ML estimates for materials that may not exist.

formula  space group  theory  valence-band spin-splitting strength αv [eV Å]
As3H31C26N4O7  #146  ML-r²SCAN with spin–orbit coupling  0.076